Machine-learning estimates, not calculations

Calculations on the K–Ga complex (K_In–Ga_In) in zinc-blende indium monophosphide with ML-HSE yield a pair binding energy for neutral defects (energy cost of separating the pair) of 0.39 eV.
With ML-predicted HSE, we obtain for the N–Be complex (N_i–Be_Al) in wurtzite aluminium nitride (#186) a pair binding energy for Be_Al^{0} + N_i^{+2} ⇌ (Be_Al–N_i)^{+2} (energy cost of separating the pair) of 2.51 eV.
With estimated HSE, we obtain for the Li–C complex (Li_i–C_i) in 4H-carborundum (#186) a pair binding energy for neutral defects (energy cost of separating the pair) of 2.53 eV.
With ML-estimated HSE, we obtain for interstitial C next to interstitial Cl in diamond cubic Si (Fd-3m) a pair binding energy for C_i^{-1} + Cl_i^{+1} ⇌ (C_i–Cl_i)^{0} (energy cost of separating the pair) of 2.15 eV.
Calculations on Ba on Zr's site next to Ta on Zr's site in monoclinic ZrO2 (P21/c) with ML-estimated HSE yield a pair binding energy for Ba_Zr^{-2} + Ta_Zr^{+1} ⇌ (Ba_Zr–Ta_Zr)^{-1} (energy cost of separating the pair) of 0.54 eV.
With ML-HSE, we obtain for the Sr–Mo complex (Sr_B–Mo_B) in boron nitride (#216) a pair binding energy for Mo_B^{0} + Sr_B^{-1} ⇌ (Mo_B–Sr_B)^{-1} (energy cost of separating the pair) of 0.64 eV.
Calculations on the N–Ga complex (N_i–Ga_Al) in theta-aluminum(III) oxide with surrogate HSE yield a pair binding energy for n-type limit, E_F = E_c (energy cost of separating the pair) of 0.01 eV.
Calculations on N on O's site next to Si on La's site in rhombohedral LaAlO3 (R-3c) with surrogate HSE yield a pair binding energy for N_O^{-1} + Si_La^{+1} ⇌ (N_O–Si_La)^{0} (energy cost of separating the pair) of 0.81 eV.
With ML-HSE, we obtain for B on Hf's site next to a vacancy of Hf in monoclinic HfO2 (P21/c) a pair binding energy for n-type limit, E_F = E_c (energy cost of separating the pair) of -0.28 eV.
Calculations on the Cr–Fe complex (Cr_i–Fe_La) in hexagonal lanthanum sesquioxide with estimated HSE yield a pair binding energy for Fe_La^{-1} + Cr_i^{0} ⇌ (Fe_La–Cr_i)^{-1} (energy cost of separating the pair) of 1.19 eV.
With estimated HSE, we obtain for the Si–Fe complex (Si_As–Fe_Ga) in zinc-blende gallium monoarsenide a pair binding energy for Fe_Ga^{-1} + Si_As^{-1} ⇌ (Fe_Ga–Si_As)^{-2} (energy cost of separating the pair) of -0.49 eV.
With ML-HSE, we obtain for the N–P complex (N_i–P_Ge) in diamond-cubic germanium a pair binding energy for P_Ge^{+1} + N_i^{0} ⇌ (P_Ge–N_i)^{+1} (energy cost of separating the pair) of 0.42 eV.
Calculations on the Mo–Ge complex (Mo_Ga–Ge_Ga) in zinc-blende gallium(III) antimonide with surrogate HSE yield a pair binding energy for Ge_Ga^{+1} + Mo_Ga^{+1} ⇌ (Ge_Ga–Mo_Ga)^{+2} (energy cost of separating the pair) of -0.17 eV.
Calculations on the Be–Y complex (Be_i–Y_Ga) in wurtzite gallium mononitride (#186) with ML-HSE yield a pair binding energy for Y_Ga^{0} + Be_i^{+2} ⇌ (Y_Ga–Be_i)^{+2} (energy cost of separating the pair) of 0.37 eV.
Calculations on the Nb–Ca complex (Nb_Ga–Ca_Ga) in monoclinic gallium sesquioxide with surrogate HSE yield a pair binding energy for Ca_Ga^{0} + Nb_Ga^{+2} ⇌ (Ca_Ga–Nb_Ga)^{+2} (energy cost of separating the pair) of 0.5 eV.
With estimated HSE, we obtain for an interstitial vanadium atom paired with an interstitial O atom in beta-trisilicon tetranitride a pair binding energy for neutral defects (energy cost of separating the pair) of 4.33 eV.